Nb2O5 (Pnma), (101) surface | ML-r2SCAN | ionization potential: 8.07 eV